{"formula": "amorphous magnesium-sulfur (19 at.% Mg and 81 at.% S)", "xc": "ML-r2SCAN+D3", "remark": "a learned potential made the glass", "E_form [eV/atom]": -0.4}
{"formula": "amorphous germanium-silicon-antimony-selenium (19 at.% Ge, 7 at.% Si, 14 at.% Sb and 60 at.% Se)", "xc": "ML-r2SCAN+D3", "remark": "a learned potential made the glass", "E_form [eV/atom]": -0.2}
{"formula": "amorphous gallium-antimony alloy (74 at.% Ga and 26 at.% Sb)", "xc": "ML-r2SCAN+D3", "remark": "a learned potential made the glass", "E_form [eV/atom]": -0.3}
{"formula": "amorphous As21Sb11S54Te14", "xc": "ML-r2SCAN+D3", "remark": "a learned potential made the glass", "E_form [eV/atom]": -0.1}